Calculated results with some random noise added

approximate HSE run on ferroelectric orthorhombic HfO2, Si(Hf)-Al(Hf) finished: (1−/3−) charge transition level above the VBM = 5.16 eV
approximate HSE run on alpha-Al2O3 (R-3c), N on O's site next to interstitial Cu (remark: the host may rearrange around N_O–Cu_i(-2); the host may rearrange around Cu_i(-1)) finished: Eb (positive means attraction) for (N(O)–Cu(i))^{2-} formed from N(O)^{1-} + Cu(i)^{1-} = 0.13 eV
approximate HSE run on CuAu-I ordered In0.5Ga0.5As, V(In)-V(As), ordered alloy finished: (1+/0) charge transition level above the VBM = 0.38 eV
approximate HSE run on monoclinic ZrO2 (P21/c), W on Zr's site finished: donor ionization energy (1+/0) = 2 eV
approximate HSE run on 4H-SiC, Si(C)-N(C) finished: Eb (positive means attraction) for Fermi energy at mid-gap = 0.06 eV
approximate HSE run on MgO (Fm-3m), Ti on Mg's site next to a vacancy of O finished: Eb (positive means attraction) for (Ti(Mg)–V(O))^{0} formed from Ti(Mg)^{0} + V(O)^{0} = 0.71 eV
approximate r²SCAN run on Si (Fd-3m), diffusion of the C(Si)-V(Si) complex, diamond-cubic, neutral charge state, unpaired electrons: 2 (remark: If the spin changes on the way, to 0 unpaired electrons, the barrier in r2SCAN could be as low as 2.46 eV; If the spin changes on the way, to 0 unpaired electrons, the barrier in HSE06 could be as low as 2.37 eV) finished: 3D migration barrier = 2.25 eV
approximate HSE run on cubic In2O3, Hf(In)-Hf(In) finished: Eb (positive means attraction) for neutral pair from neutral constituents = -0.26 eV
approximate HSE run on β-Ga2O3 (C2/m), Ca on Ga's site next to interstitial Li finished: (1+/0) charge transition level above the VBM = 0.21 eV
approximate HSE run on wurtzite AlN, V(Al)-Be(Al) (remark: Be_Al–v_Al can rearrange into a lower defect) finished: (2−/3−) charge transition level above the VBM = 2.63 eV
approximate HSE run on α-CaF2, V(Ca)-Na(Ca) (remark: Na_Ca–v_Ca(-3) may not be converged) finished: Eb (positive means attraction) for (Na(Ca)–V(Ca))^{3-} formed from Na(Ca)^{1-} + V(Ca)^{2-} = -1.21 eV
approximate HSE run on 2H-MoS2 (P6_3/mmc), V(S)-Se(S) (remark: Se_S–v_S(-1) has its parts in two layers) finished: acceptor ionization energy (0/1−) = 1.11 eV
approximate HSE run on alpha-quartz SiO2 (P3_221), F(i)-C(O) (remark: C_O–F_i(-3) can rearrange into a lower defect; C_O–F_i(-3) may not be converged; C_O–F_i can rearrange into a lower defect) finished: (1−/3−) charge transition level above the VBM = 6.07 eV
approximate HSE run on diamond-cubic Ge (Fd-3m), S on Ge's site next to Si on Ge's site finished: Eb (positive means attraction) for Fermi energy at the valence band edge = 0.44 eV
approximate HSE run on cubic Sc2O3 (Ia-3), Al on Sc's site next to N on O's site (remark: Al_Sc–N_O(+5) can rearrange into a lower defect; the host may rearrange around Al_Sc–N_O(+5)) finished: (5+/4+) charge transition level above the VBM = 0.73 eV
approximate HSE run on zincblende GaAs (F-43m), Ga(As)-C(As) finished: Eb (positive means attraction) for (C(As)–Ga(As))^{1+} formed from C(As)^{1-} + Ga(As)^{1+} + h⁺ = 0.56 eV
approximate HSE run on β-Si3N4 (P6_3/m), P(Si)-Hf(Si) (remark: some electrons of Hf_Si–P_Si(-5) may be the host's own; Hf_Si–P_Si(-5) may not be converged) finished: (3−/5−) charge transition level above the VBM = 5.59 eV
approximate r²SCAN run on InP (F-43m), B interstitial migration, zinc-blende, 3+ charge state (remark: The lowest form's or the saddle's largest moves, in the smaller cell and then in HSE06, add up to over 0.8 Å, so HSE06's value is less sure) finished: 3D migration barrier = 1.32 eV
approximate HSE run on HfSiO4 (I4_1/amd), H(i)-F(O) (remark: the host may rearrange around F_O–H_i(-2); some electrons of F_O–H_i(-4) may be the host's own) finished: (2−/4−) charge transition level above the VBM = 7.13 eV
approximate r²SCAN run on TaN (P-6m2), diffusion of the Zr(Ta)-V(Ta) complex, WC-type finished: 3D migration barrier = 3.81 eV
approximate r²SCAN run on ordered Hf0.5Zr0.5O2 (Pc), Cu interstitial migration, ordered ferroelectric, 2+ charge state, unpaired electrons: 1 finished: energy barrier for migration along [1 0 0] = 1.66 eV
approximate HSE run on cubic Y2O3 (Ia-3), H(i)-Si(Y) finished: Eb (positive means attraction) for neutral pair from neutral constituents = 3.46 eV
approximate HSE run on InGaZnO4 (P2/m), Hf(In)-Ga(Zn), ordered alloy finished: Eb (positive means attraction) for neutral pair from neutral constituents = -0.19 eV
approximate HSE run on α-quartz GeO2 (P3_121), Si(Ge)-P(Ge) (remark: P_Ge–Si_Ge(-1) has rearranged away from the named sites; the host may rearrange around P_Ge–Si_Ge(-1)) finished: (1+/1−) charge transition level above the VBM = 5.08 eV
approximate r²SCAN run on Y3Al5O12 (Ia-3d), B interstitial migration, garnet, 3+ charge state finished: 3D migration barrier = 1.31 eV
approximate HSE run on 2H-WSe2, O(Se)-N(Se) finished: Eb (positive means attraction) for (N(Se)–O(Se))^{0} formed from N(Se)^{0} + O(Se)^{0} = 0.44 eV
approximate HSE run on ZrSiO4 (I41/amd), Cu migration by the interstitial mechanism, zircon-type, charge +1 finished: energy barrier for migration along [0 0 1] = 0.32 eV
approximate HSE run on cubic BAs, Si(B)-As(B) finished: Eb (positive means attraction) for (As(B)–Si(B))^{1-} formed from As(B)^{0} + Si(B)^{1+} + 2 e⁻ = 0.77 eV
approximate HSE run on rhombohedral perovskite LaAlO3, H(i)-V(Al) (remark: the host may rearrange around v_Al–H_i(+2); the host may rearrange around v_Al(+1)) finished: Eb (positive means attraction) for (V(Al)–H(i))^{2+} formed from V(Al)^{1+} + H(i)^{1+} = 1.21 eV
approximate HSE run on h-BN, N(B)-Al(B) (remark: N_B(+2) may not be converged) finished: Eb (positive means attraction) for (Al(B)–N(B))^{2+} formed from Al(B)^{0} + N(B)^{2+} = 1.12 eV
approximate HSE run on hexagonal La2O3 (P-3m1), Si on La's site next to a vacancy of O finished: Eb (positive means attraction) for (Si(La)–V(O))^{3+} formed from Si(La)^{1+} + V(O)^{2+} = 0.44 eV
approximate HSE run on rutile SnO2 (P42/mnm), Al on Sn's site next to F on O's site finished: Eb (positive means attraction) for (Al(Sn)–F(O))^{0} formed from Al(Sn)^{1-} + F(O)^{1+} = 0.95 eV